formula  space group  theory  predicted band gap [eV]
FrAc2F7  Cmmm  ML-DFT (r2SCAN)  6.58
Ti6Y5N9  R-3m  ML-DFT (LDA)  0.00
Sc4Pt2Al  R-3m  ML-DFT (r2SCAN)  0.00
RbInThCl6  P-31c  ML-r²SCAN+rVV10  3.82
La5Zn7  C2/m  ML-DFT (r2SCAN)  0.00
Sr14In13CuBi4  Amm2  ML-DFT (r2SCAN)  0.00
Zn2MnRu  Fm-3m  ML-DFT (r2SCAN)  0.00
Zn3OSr5  C2/m  ML-r²SCAN+U  0.00